Estimated by a model fitted to DFT

## Tl(0001) on ZnF2(110) (rutile structure)
surrogate r²SCAN+rVV10 results
remark: this method failed a lab check: a work of adhesion's change between two substrates
ideal work of separation: 0.52 J/m²